1. Fe2PtO5 (Cmc21), (100) surface, from the bulk band edges: ML-HSE06 valence band maximum below the vacuum level 7.20 eV
2. Mg3BeTe4 (I-42m), (001) surface, from the bulk band edges: ML-r2SCAN+rVV10 valence band maximum below the vacuum level 6.55 eV
3. triclinic GaPSeS3(001) (#1), from the bulk band edges: ML-HSE06 valence band maximum below the vacuum level 6.87 eV
4. monoclinic CrGd3Eu3O12(100) (#14), from the bulk band edges: ML-r2SCAN valence band maximum below the vacuum level 4.94 eV
5. hexagonal GaNiNd3Se7(21-31) (#173), from the bulk band edges: ML-HSE06 (remark: 4f levels left out) valence band maximum below the vacuum level 6.00 eV
6. hexagonal Nd3SiCrS7(10-10) (#173), from the bulk band edges: ML-r2SCAN (remark: 4f levels left out) valence band maximum below the vacuum level 4.34 eV
7. triclinic Mo2Na2S3(012) (#2), from the bulk band edges: ML-r2SCAN+rVV10 valence band maximum below the vacuum level 3.95 eV
8. tetragonal Fe2ZnS4(001) (#121), from the bulk band edges: ML-r2SCAN valence band maximum below the vacuum level 6.57 eV